Rough figures, taken from calculations and perturbed at random

compound; space group; case; functional; remark; result
corundum (Al2O3); -; interstitial oxygen next to a hydrogen interstitial defect; approximate HSE06 hybrid DFT; -; double donor level (2+/+) above Ev 0.43 eV
HfZrO4; Pc, monoclinic; strontium replacing hafnium next to fluorine replacing oxygen, alloy with ordered site occupancy; approximate HSE06 hybrid DFT; the host may rearrange around F_O–Sr_Hf(+1); transition level (+/−) above Ev 1.57 eV
monoclinic HfO2; -; tungsten replacing hafnium next to sulfur replacing oxygen; approximate HSE06 hybrid DFT; "some electrons of S_O–W_Hf(-3) may be the host's own; a level of S_O–W_Hf may be missing"; transition level (−/3−) above Ev 5.1 eV
α-quartz SiO2; -; tin replacing silicon next to nitrogen replacing oxygen; approximate HSE06 hybrid DFT; the host may rearrange around N_O–Sn_Si(+2); double donor level (2+/+) above Ev 0.67 eV
monoclinic ZrO2; -; nitrogen replacing oxygen next to magnesium replacing zirconium; approximate HSE06 hybrid DFT; -; triple donor level (3+/2+) above Ev 1.29 eV